Surrogate-model predictions

At the ML-estimated r2SCAN+rVV10 level, a Pm-3m TmTl (110)/Pm-3m NdCd (110) stack shows a work of separation W<sub>sep</sub> of 2.1 J m-2.
At the ML-estimated r2SCAN+rVV10 level, the polar orthorhombic hafnia-structured HfO<sub>2</sub> (100)/AgMg (110) interface (remark: this method failed a lab check: a work of adhesion's change between two substrates) shows a work of separation W<sub>sep</sub> of 1 J m-2.
According to ML-estimated r2SCAN+rVV10, a Pmc2<sub>1</sub> AlGaN<sub>2</sub> (100) [wurtzite (11-20)]/Pnma LaGaO<sub>3</sub> (001) stack has a work of separation W<sub>sep</sub> of 2.2 J m-2.
At the ML-estimated r2SCAN+rVV10 level, a Pm-3m ScPd<sub>3</sub> (111)/Fm-3m Pb (111) stack shows a work of separation W<sub>sep</sub> of 2.2 J m-2.
At the ML-estimated r2SCAN+rVV10 level, a Cmmm Ta<sub>5</sub>B<sub>6</sub> (010)/P6<sub>3</sub>mc AlN (11-20) stack (remark: this method failed a lab check: work of separation) shows a work of separation W<sub>sep</sub> of 2.8 J m-2.
According to ML-estimated r2SCAN+rVV10, a P6<sub>3</sub>/mmc Ti<sub>2</sub>GaN (0001)/Pm-3n Nb<sub>3</sub>Ge (100) stack has a work of separation W<sub>sep</sub> of 4.4 J m-2.
At the ML-estimated r2SCAN+rVV10 level, the B-terminated MoB<sub>2</sub> (0001)/Cu<sub>3</sub>Au (111) interface (remark: this method has passed no lab check, and failed one on pairs that react) shows a work of separation W<sub>sep</sub> of 2.9 J m-2.
According to ML-estimated r2SCAN+rVV10, a F-43m NdPdBi (110)/Fm-3m BaF<sub>2</sub> (110) stack has a work of separation W<sub>sep</sub> of 0.7 J m-2.
According to ML-estimated r2SCAN+rVV10, a P4mm PbTiO<sub>3</sub> (100)/F-43m CuBr (110) stack has a work of separation W<sub>sep</sub> of 0.4 J m-2.
According to ML-estimated r2SCAN+rVV10, a Pm-3m Ti<sub>3</sub>InN (110)/Pm-3m BaSnO<sub>3</sub> (100) stack (remark: this method failed a lab check: work of separation) has a work of separation W<sub>sep</sub> of 3.7 J m-2.
According to ML-estimated r2SCAN+rVV10, Fm-3m LaSb(100) on Pnma Co2Si(001) has a work of separation W<sub>sep</sub> of 2.1 J m-2.
According to ML-estimated r2SCAN+rVV10, Sc(0001) on BaO(001) (rock salt structure) (remark: this method failed a lab check: a work of adhesion's change between two substrates) has a work of separation W<sub>sep</sub> of 1.3 J m-2.
At the ML-estimated r2SCAN+rVV10 level, an I4/mcm Cr<sub>5</sub>B<sub>3</sub> (001)/Fm-3m Co (100) stack shows a work of separation W<sub>sep</sub> of 6.3 J m-2.
At the ML-estimated r2SCAN+rVV10 level, P21/m HfTe3(001) on I-42d CaGeN2(001) (remark: this method failed a lab check: work of separation) shows a work of separation W<sub>sep</sub> of 0.5 J m-2.
At the ML-estimated r2SCAN+rVV10 level, a Cmcm BaPdS<sub>2</sub> (010)/P-6m2 GaSe (0001) stack shows a work of separation W<sub>sep</sub> of 0.4 J m-2.
At the ML-estimated r2SCAN+rVV10 level, a Pm-3m CsPbBr<sub>3</sub> (100)/P-4m2 AlInAs<sub>2</sub> (001) [zincblende (100)] stack shows a work of separation W<sub>sep</sub> of 0.7 J m-2.